Surrogate-model predictions

Within estimated HSE06, a nearest-neighbor pair of tantalum substituting for gallium and arsenic replacing a gallium atom in zinc-blende GaAs (remark: shallow levels aren't counted) is found to have a distance of the +2/+1 level below the conduction band of 0.71 eV.
K_C + V_C complex, q = -1 in SiC (3C) was studied in surrogate HSE06, where its migration enthalpy equals 4.36 eV.
The Mg-on-Si substitution as a nearest neighbour of the N_O substitutional defect in sinoite (Si2N2O) was studied in surrogate HSE06, where its E_B (neutral) equals 1.58 eV.
The Mg_In substitutional defect and Ga at a site normally held by P side by side in zinc-blende InP (space group F-43m) was studied in ML-HSE06, where its binding energy associated with Ga_P(+2) + Mg_In(-1) → Ga_P–Mg_In(+1) equals 1.07 eV.
Within ML-predicted HSE06, a nearest-neighbor pair of Zn on the Ti site and Mn in place of one Sr atom in tetragonal SrTiO3 (space group I4/mcm) is found to have a binding energy (positive if they attract) (Mn_Sr(+2) + Zn_Ti(-2) → Mn_Sr–Zn_Ti(0)) of 0.36 eV.
Within ML-predicted HSE06, Au substituting for C next to N in place of one C atom in C (space group Fd-3m) is found to have a binding energy (positive if they attract) (Fermi level at the valence band's top) of 1.67 eV.
Within ML-estimated HSE06, interstitial Ni beside Fe in place of one Al atom in alpha-Al2O3 (space group R-3c) is found to have a binding energy (positive if they attract) (Fe_Al(0) + Ni_i(+1) → Fe_Al–Ni_i(+1)) of 0.65 eV.
Within ML-predicted HSE06, an As atom occupying an O site next to a Ni atom at an interstitial site in monoclinic HfO2 (remark: shallow levels aren't counted) is found to have a ε(+7/+5) − E_V of 1.21 eV.
Mo substituting for Ga paired with Sb on the Ga site in beta-Ga2O3 (space group C2/m) was studied in estimated HSE06, where its binding energy when E_F lies at the host's own trapped hole's level equals -1.95 eV.
The nearest-neighbour pair of substitutional Ag on the Si site and a single Cu interstitial in c-Si was studied in ML-estimated HSE06, where its binding energy of the pair in charge state -1 equals 1.27 eV.
Within estimated HSE06, a complex of tellurium substituting for oxygen and an extra, interstitial oxygen atom in α-quartz SiO2 (remark: shallow levels aren't counted) is found to have a thermodynamic charge transition level (0/-1) from the valence band of 5.05 eV.
The F-on-O substitution paired with substitutional P on the O site at nearest-neighbour distance in anatase TiO2 was studied in estimated HSE06, where its neutral binding energy equals 1.53 eV.
B replacing a Mg atom paired with a Zn_Mg substitution in periclase (MgO) was studied in surrogate HSE06, where its binding energy (attraction positive) for B_Mg(0) + Zn_Mg(0) → B_Mg–Zn_Mg(0) equals 0.82 eV.
The Sn_Si-Ni_i complex in HfSiO4 (space group I41/amd) was studied in surrogate HSE06 (remark: shallow levels aren't counted), where its +2/+1 level, VBM-referenced equals 2.4 eV.
Substitutional Mg on the La site as a nearest neighbour of a single Ti atom replacing La in hexagonal La2O3 (space group P-3m1) was studied in surrogate HSE06, where its binding energy of the +2 complex equals 0.44 eV.
A single Re atom replacing Ga in the first coordination shell of P occupying one N site in wurtzite GaN was studied in ML-predicted HSE06 (remark: shallow levels aren't counted), where its +2/+1 thermodynamic level (from VBM) equals 1.59 eV.